Estimates from a network trained on simulations for materials that may not exist:

monolayer BiOCl on Os(10-10) / ML-r²SCAN+rVV10 with HSE06 band edges (remark: this method failed a lab check) / n-type barrier height -0.22 eV
a-Si-In-P-Al-O-N (cation ratio Si:In:P:Al = 56:21:12:11, N/(N+O) = 0.18) / ML-r²SCAN+rVV10 (remark: a learned potential made the glass) / dens. 3.44 g/cm3